- Al4GeO8 (C2/m): ML-HSE06 hybrid DFT estimated energy gap 5.92 eV
- Ir(001)/BaSO$_4$(001) interface: ML-r2SCAN+rVV10 (remark: this method failed a lab check) ideal work of separation (W$_{sep}$) 0.65 J m-2
- AgMg(110) on SrHfO3(001) (orthorhombic perovskite structure): ML-r2SCAN+rVV10 (remark: this method failed a lab check) ideal work of separation (W$_{sep}$) 1.22 J m-2
- I-42d ZnSnSb2(101) on R-3m TlBiS2(0001): ML-r2SCAN+rVV10 with HSE06 band edges E$_v$(ZnSnSb$_2$) - E$_v$(TlBiS$_2$) 0.36 eV